Estimates from a network trained on simulations for materials that may not exist (not simulated directly).

| Formula | Symmetry | Case | Theory | Remark | Result |
|---|---|---|---|---|---|
| crystalline Hf3ZrN4 on amorphous HfSiO4 | - | - | ML-r²SCAN | a learned potential made the glass; this method failed a lab check | effective work function 4.8 eV |
| amorphous lead-germanium-selenium (15 at.% Pb, 31 at.% Ge and 54 at.% Se) | - | - | ML-r2SCAN+rVV10 | a learned potential made the glass | Young modulus 22 GPa |
| SnFe₄Se₇ | Pc, no. 7 | vacant selenium site | ML-r2SCAN with HSE06 band edges | further charges may be stable | E(-1/0) - E_VBM 1.2 eV |
| Ti₅Se₈ | C2/m, no. 12 | - | ML-r2SCAN+rVV10 | - | estimated energy band gap 0.0 eV |
| NbAl3 on Si(110) | - | - | ML-r²SCAN | - | interfacial energy γ 1.2 J m⁻² |
| Nb₉V₂₂CrSi₂₄Ir₁₂ | Amm2, no. 38 | - | ML-r²SCAN | - | plasma frequency ωp 1.8 eV |
| a-Si₁₅.₂Hf₁₄.₁Sr₆O₆₄.₇ | - | - | ML-r2SCAN+rVV10 | a learned potential made the glass | volumetric mass density 5.4 g/cc |
| Mn₃Tb₂Si₅ | P4/mnc, no. 128 | (001) face | ML-RPBE | - | S adsorption energy (RPBE) -2.4 eV |
| interface between NbIr and germanium(110) | - | - | ML-r2SCAN with HSE06 band edges | this method failed a lab check | n-type barrier height 0.5 eV |
| interface between platinum monobismuthide and AlGaN₂(0001) | - | - | ML-r²SCAN | - | interfacial energy γ 1.5 J m⁻² |
| fcc palladium | - | dilute solid solution of silicon | ML-r²SCAN | - | enthalpy of solution from the pure element -1.8 eV |
| zinc germanium nitride (010)/cesium tellurium chloride (100) interface, lattice match 3 | - | - | ML-r2SCAN+rVV10 with HSE06 band edges | - | valence band offset ΔEv (positive if lower in Cs₂TeCl₆) 0.8 eV |